Crystal	Symmetry	System	Method	Remark	Result
PbSn$_{0.75}$Hf$_{0.25}$O$_{3}$/BaSn$_{0.5}$Zr$_{0.5}$O$_{3}$ interface (substrate: GdScO$_{3}$(001))	-	-	an ML model of a dielectric-dependent hybrid + SOC	this method failed a lab check	conduction-band edge of BaZr$_{0.5}$Sn$_{0.5}$O$_{3}$ above that of PbHf$_{0.25}$Sn$_{0.75}$O$_{3}$ 2.36 eV
a-Al$_{0.54}$Si$_{0.33}$Zr$_{0.13}$O$_{0.98}$N$_{0.5}$	-	-	ML-r²SCAN+rVV10	a learned potential made the glass	density ρ 3.38 g/cm^3
a-Ga$_{8}$Si$_{10}$As$_{49}$Te$_{26}$Se$_{7}$ (at.%)	-	-	ML-r²SCAN+D3	a learned potential made the glass	E$_{form}$ -0.01 eV per atom
CsB2Ir4Pt	Fddd	(010) surface	ML-r²SCAN	-	electron work function 1.58 eV
h-BN monolayer contacted by VN(100)	-	-	ML-r²SCAN+rVV10 with HSE06 band edges	this method failed a lab check	Schottky barrier Φ$_{n}$ 2.41 eV
Ge8Te7Se	R3m	Cl on Se's site, in the growth that favours it most	ML-r²SCAN+rVV10 with HSE06 band edges	further charges may be stable	defect formation energy at mid-gap 1.15 eV
a-ErBN$_{2}$/GaN interface	-	-	ML-r²SCAN with hybrid band edges	a learned potential made the glass; this method failed a lab check; 4f levels left out	conduction-band edge of ErBN$_{2}$ above that of GaN 1.03 eV
monoclinic KInAs	C2/m	-	ML-HSE	-	estimated energy band gap 0.88 eV
(1 0 $\bar{2}$)-oriented monoclinic Ga$_{2}$AgHg$_{2}$I$_{3}$O$_{12}$ surface	P2$_{1}$	-	ML-r²SCAN	-	ionisation energy 6.09 eV
NaSbO$_{3}$/LaSc$_{0.75}$Al$_{0.25}$O$_{3}$ interface (substrate: LaSc$_{0.75}$In$_{0.25}$O$_{3}$(001))	-	-	an ML model of a dielectric-dependent hybrid + SOC	this method failed a lab check	valence-band edge of NaSbO$_{3}$ above that of LaAl$_{0.25}$Sc$_{0.75}$O$_{3}$ -0.47 eV
Sn$_{0.125}$Si$_{0.875}$/Ge$_{0.75}$Si$_{0.25}$ interface (substrate: Ge(001))	-	-	ML-HSE06 + SOC	this method failed a lab check	conduction-band edge of Si$_{0.25}$Ge$_{0.75}$ above that of Si$_{0.875}$Sn$_{0.125}$ 0.41 eV
a-(La$_{2}$O$_{3}$)$_{0.587}$(SiO$_{2}$)$_{0.413}$	-	-	ML-r²SCAN	a learned potential made the glass	E$_{form}$ -3.47 eV per atom